Estimated by a model fitted to DFT

Crystal, Theory, Remark, W_sep [J m⁻²]
tetragonal W2B(211)/rhombohedral Cs2O(10-14) junction, ML-predicted r²SCAN+rVV10, this method failed a lab check: work of separation, 1.47
Fd-3m MgAl2O4(100) on Fddd Sc2Se3(001), ML-predicted r²SCAN+rVV10, -, 1.54
Pm-3m HfIr3(100) on P42/n Zr3Ge(100), ML-predicted r²SCAN+rVV10, -, 5.43
P-43m Cu3TaTe4(110) on P-4m2 AlInAs2(112) [zincblende (110)], ML-predicted r²SCAN+rVV10, -, 0.7
hexagonal Ti5Si3(10-10)/cubic DyH2(110) junction, ML-predicted r²SCAN+rVV10, -, 2.44
Mg(0001) deposited on rock salt-structured SrO(001), ML-predicted r²SCAN+rVV10, this method failed a lab check: a work of adhesion's change between two substrates, 0.6
cubic RbF(100)/cubic CdSe(100) junction, ML-predicted r²SCAN+rVV10, -, 0.38
hexagonal Ho(10-10)/orthorhombic CaBr2(010) junction, ML-predicted r²SCAN+rVV10, this method failed a lab check: work of separation, 0.58